Estimated by a model fitted to DFT

wurtzite BeO, La_{i} migration, q=+3 / ML-estimated HSE / migration barrier: 2.52 eV
rock-salt ZrN, Ga–vacancy pair moving on the Zr sublattice / ML-estimated r²SCAN / migration barrier: 3.64 eV
CaF2 [Fm-3m], Br migration by the interstitial mechanism, fluorite-type, charge +3 / estimated r²SCAN / migration barrier: 1.87 eV
tetragonal ZrO2, C–vacancy pair moving on the O sublattice, q=0 / ML-estimated r²SCAN / migration barrier: 1.81 eV
3C-SiC, Sn_{i} migration, q=0 / surrogate r²SCAN / migration barrier: 2.24 eV
ZnSe, Sn_{i} migration, q=0 / surrogate r²SCAN / migration barrier: 0.81 eV
YOF [R-3m], Au migration by the interstitial mechanism, rhombohedral, charge +3 / surrogate r²SCAN / migration barrier: 2.05 eV
zinc-blende BN, Cr_{i} migration, q=+2 / surrogate r²SCAN / migration barrier: 2.57 eV